Calculated results with some random noise added

We ran approximate HSE06 on F on O's site next to La on Hf's site in monoclinic HfO2 (space group P21/c) and found that its association energy for F_O^{+} + La_Hf^{-} → (F_O–La_Hf)^{0} (isolated defects minus complex) is 0.44 eV.
We ran approximate HSE06 on C on Ge's site next to Sn on Ge's site in diamond-cubic Ge (space group Fd-3m) and found that its association energy for Fermi level in the middle of the gap (isolated defects minus complex) is 0.63 eV.
When Mg on Al's site next to a vacancy of O in θ-Al2O3 (space group C2/m) is calculated with approximate HSE06, the association energy for Fermi level at the conduction band minimum (isolated defects minus complex) is 0.58 eV.
We ran approximate HSE06 on Ca on Y's site next to N on O's site in cubic Y2O3 (space group Ia-3) and found that its association energy for Ca_Y^{-} + N_O^{4+} → (Ca_Y–N_O)^{3+} (isolated defects minus complex) is 1.74 eV.
When a pair made of a C substitutional on O and an In substitutional on Ga in beta-Ga2O3 (space group C2/m) is calculated with approximate HSE06, the association energy for neutral pair from neutral constituents (isolated defects minus complex) is 0.04 eV.
We ran approximate HSE06 on a pair made of a Mg substitutional on Si and a missing Si atom in 4H-SiC (remark: Mg_Si–v_Si(0) can rearrange into a lower defect; Mg_Si–v_Si can rearrange into a lower defect; v_Si can rearrange into a lower defect) and found that its association energy for Mg_Si^{0} + V_Si^{0} → (Mg_Si–V_Si)^{0} (isolated defects minus complex) is 0.96 eV.
We ran approximate HSE06 on a pair made of a Ga substitutional on Si and an interstitial Li atom in alpha-quartz SiO2 (space group P3221) (remark: Ga_Si–Li_i can rearrange into a lower defect) and found that its association energy for Fermi level at the valence band maximum (isolated defects minus complex) is 0.21 eV.
When a pair made of a Re substitutional on W and an interstitial H atom in 2H-WSe2 (space group P63/mmc) is calculated with approximate HSE06 (remark: the donor level of Re_W is probably too deep), the association energy for Re_W^{0} + H_i^{0} → (Re_W–H_i)^{0} (isolated defects minus complex) is 1.07 eV.
When a pair made of substitutional Sn and substitutional Sn in diamond cubic Si is calculated with approximate HSE06, the association energy for Sn_Si^{0} + Sn_Si^{0} → (Sn_Si–Sn_Si)^{0} (isolated defects minus complex) is -0.33 eV.
When C on O's site next to Hf on Zr's site in monoclinic ZrO2 (space group P21/c) is calculated with approximate HSE06, the association energy for C_O^{+} + Hf_Zr^{0} → (C_O–Hf_Zr)^{+} (isolated defects minus complex) is 0.17 eV.
When a pair made of a Si substitutional on Ga and a Sn substitutional on Ga in zinc-blende GaAs is calculated with approximate HSE06, the association energy for Fermi level at the valence band maximum (isolated defects minus complex) is -0.34 eV.
We ran approximate HSE06 on a pair made of a F substitutional on O and an interstitial F atom in Ga1 In1 O4 Zn1 (space group P2/m) (alloy in an ordered configuration) (remark: F_i(+1) can rearrange into a lower defect; F_i can rearrange into a lower defect) and found that its association energy for F_O^{+} + F_i^{+} → (F_O–F_i)^{2+} (isolated defects minus complex) is 0.05 eV.
We ran approximate HSE06 on a pair made of a Mg substitutional on In and an O substitutional on P in zinc-blende InP (space group F-43m) and found that its association energy for Fermi level in the middle of the gap (isolated defects minus complex) is 0.9 eV.
When a pair made of an Al substitutional on Si and a C substitutional on Si in β-Si3N4 (space group P63/m) is calculated with approximate HSE06 (remark: the host may rearrange around Al_Si–C_Si(+1)), the association energy for Al_Si^{0} + C_Si^{+} → (Al_Si–C_Si)^{+} (isolated defects minus complex) is 0.73 eV.
When a pair made of a Cl substitutional on O and a missing Zn atom in zincite (ZnO) is calculated with approximate HSE06, the association energy for Cl_O^{+} + V_Zn^{2-} → (Cl_O–V_Zn)^{-} (isolated defects minus complex) is 2.58 eV.
When a pair made of a Zn substitutional on Ga and a Zn substitutional on Ga in zinc-blende GaP (space group F-43m) is calculated with approximate HSE06, the association energy for Fermi level in the middle of the gap (isolated defects minus complex) is -0.07 eV.
We ran approximate HSE06 on a vacancy of In next to interstitial H in bixbyite In2O3 (space group Ia-3) and found that its association energy for V_In^{3-} + H_i^{+} → (V_In–H_i)^{2-} (isolated defects minus complex) is 2.53 eV.
We ran approximate HSE06 on Y on Ge's site next to interstitial H in alpha-quartz GeO2 (space group P3121) (remark: the host may rearrange around Y_Ge–H_i(+2); Y_Ge can rearrange into a lower defect; the host may rearrange around Y_Ge(+2); a lower state of Y_Ge(+2) may be missing) and found that its association energy for Fermi level at the host's own trapped hole's level (isolated defects minus complex) is 0.13 eV.
We ran approximate HSE06 on a pair made of a F substitutional on O and a Mg substitutional on Al in rhombohedral LaAlO3 (space group R-3c) and found that its association energy for neutral pair from neutral constituents (isolated defects minus complex) is 5.44 eV.
We ran approximate HSE06 on F on O's site next to Nb on Ti's site in rutile TiO2 (space group P42/mnm) (remark: sensitive to the host's soft mode) and found that its association energy for F_O^{+} + Nb_Ti^{+} → (F_O–Nb_Ti)^{2+} (isolated defects minus complex) is -0.12 eV.
We ran approximate HSE06 on a pair made of a W substitutional on Hf and a missing Zr atom in ordered Hf0.5Zr0.5O2 (space group Pc) (alloy in an ordered configuration) (remark: v_Zr can rearrange into a lower defect; a level of W_Hf–v_Zr may be missing) and found that its association energy for W_Hf^{2+} + V_Zr^{2-} → (W_Hf–V_Zr)^{0} (isolated defects minus complex) is 1.37 eV.
We ran approximate HSE06 on a pair made of a Be substitutional on Ga and a Zn substitutional on Ga in CuAu-type In0.5Ga0.5As (alloy in an ordered configuration) and found that its association energy for neutral pair from neutral constituents (isolated defects minus complex) is -0.09 eV.
We ran approximate HSE06 on a pair made of a Na substitutional on Sn and an Y substitutional on Sn in romarchite (SnO) and found that its association energy for Fermi level at the conduction band minimum (isolated defects minus complex) is -0.13 eV.
We ran approximate HSE06 on B on Ga's site next to B on Ga's site in wurtzite GaN (space group P63mc) and found that its association energy for B_Ga^{0} + B_Ga^{+} → (B_Ga–B_Ga)^{+} (isolated defects minus complex) is 0.33 eV.